Properties of ThV₂Se₀.₉₅S₀.₀₅O₉
ML-estimated average atomic volume: 13.64 Å³